{"compound": "amorphous C49Hf47Co4 at 2.788 g/cm³", "method": "ML-DFT-r2SCAN", "remark": "a learned potential made the glass", "DC dielectric constant": 16.3}
{"compound": "NaScO2(0001) grown on hexagonal CdS(10-10)", "method": "ML-r2SCAN+rVV10", "remark": "this method failed a lab check", "interfacial work of separation [J m-2]": 0.55}